rhombohedral AlF3(10-14)/orthorhombic ZnSiN2(010) by ML-r2SCAN+rVV10 (remark: this method failed a lab check) -> work of separation W_sep 1.65 J m-2
β-Co(100)/cubic PtAl(100) by ML-r2SCAN+rVV10 (remark: this method failed a lab check) -> work of separation W_sep 3.29 J m-2
Imma Zn2SnO4(101) [spinel (111)] on Pnma MoO3(100) by ML-r2SCAN+rVV10 (remark: this method failed a lab check) -> work of separation W_sep 0.59 J m-2
P63/mmc Mg(10-10) on Pm-3n V3Si(110) by ML-r2SCAN+rVV10 (remark: this method failed a lab check) -> work of separation W_sep 2.79 J m-2
Fm-3m SrS(100) on P42/mnm SiO2(100), fit 2 by ML-r2SCAN+rVV10 (remark: this method failed a lab check) -> work of separation W_sep 0.38 J m-2
Fm-3m ZrN(100) on Cmc21 Si2N2O(110) by ML-r2SCAN+rVV10 (remark: this method failed a lab check) -> work of separation W_sep 2.09 J m-2
hexagonal C(0001)/orthorhombic BaAu2P4(001) by ML-r2SCAN+rVV10 (remark: this method failed a lab check) -> work of separation W_sep 0.28 J m-2
body-centered cubic Na(100)/B1 LiF(100) by ML-r2SCAN+rVV10 (remark: this method failed a lab check) -> work of separation W_sep 0.12 J m-2
tetragonal ZrAl3(001)/cubic C(111), lattice match 2 by ML-r2SCAN+rVV10 (remark: this method failed a lab check) -> work of separation W_sep 5.71 J m-2
F-43m CdSe(110) on Pnma MoO3(100) by ML-r2SCAN+rVV10 (remark: this method failed a lab check) -> work of separation W_sep 0.18 J m-2
pyrochlore Lu2Sn2O7(110)/cubic InP(100) by ML-r2SCAN+rVV10 (remark: this method failed a lab check) -> work of separation W_sep 1.06 J m-2
Pm-3m Cu3Au(100) on R-3m NaTmS2(10-14) by ML-r2SCAN+rVV10 (remark: this method failed a lab check) -> work of separation W_sep 1.20 J m-2